{"formula": "amorphous Zr0.8Ti0.2O2 on 4H-SiC", "xc": "ML-r²SCAN with hybrid band edges", "remark": "a learned potential made the glass; this method failed a lab check", "electron barrier [eV]": 0.05}
{"formula": "Cs2NaCrBr6", "sg": "P-3m1, no. 164", "xc": "ML-r²SCAN+U", "mean electron mass [m_e]": 3.8}
{"formula": "As(0001)/1L-WS2 contact", "xc": "ML-r²SCAN+rVV10", "unrelaxed work of separation [J/m²]": 0.27}
{"formula": "Ga3GeAs4", "sg": "I-42m, no. 121", "xc": "ML-r²SCAN+rVV10", "bulk modulus [GPa]": 67}
{"formula": "NiSi4P3", "sg": "R3m, no. 160", "xc": "ML-DFT-r2SCAN", "estimated band gap [eV]": 0.00}
{"formula": "ZnRh2SiS6", "sg": "P42/nmc, no. 137", "case": "at 300 K", "xc": "ML-r²SCAN+rVV10", "isotopically pure lattice thermal conductivity [W/(m K)]": 19.3}
{"formula": "alpha-Cu7PSe6", "case": "neutral missing P atom (V_P), P-rich", "xc": "ML-r²SCAN+rVV10", "defect formation energy [eV]": 1.86}
{"formula": "CsHfZr2N4", "sg": "P21/m", "xc": "ML-DFT-r2SCAN", "estimated band gap [eV]": 0.00}
{"formula": "β-(AlxGa1−x)2O3 (x = 0.375)/β-Al0.5In0.25Ga1.25O3 heterostructure, strained to β-Lu2O3 (010)", "xc": "an ML model of a dielectric-dependent hybrid + SOC", "remark": "this method failed a lab check", "hole barrier from the first layer into the second [eV]": -0.07}
{"formula": "FrCuCoS2", "sg": "I-4m2", "xc": "ML-DFT-r2SCAN", "electronic permittivity": 6.81}
{"formula": "Zr3TiO8", "sg": "P1, no. 1", "xc": "ML-r²SCANh", "remark": "without LO-TO splitting", "top optical phonon [cm-1]": 786}
{"formula": "Hf2CO2", "sg": "Pmn21, no. 31", "xc": "ML-r²SCAN+rVV10", "estimated band gap [eV]": 0.13}
{"formula": "TiF5", "sg": "Cmcm", "case": "(111) surface", "xc": "ML-r²SCAN+rVV10", "ionization energy [eV]": 10.02}
{"formula": "In4SbP3", "sg": "Pmn21, no. 31", "xc": "ML-DFT-r2SCAN", "electronic permittivity by r2SCAN": 11.1}
{"formula": "a-HfSiO4–largely disordered BePt interface", "xc": "ML-DFT-r2SCAN", "remark": "a learned potential made the glass; this method failed a lab check", "effective work function [eV]": 4.64}
{"formula": "interface between a-Al0.5Sr0.5O0.76N0.33 and 1L-MoS2", "xc": "ML-r²SCAN with hybrid band edges", "remark": "a learned potential made the glass; this method failed a lab check", "electron barrier [eV]": 2.44}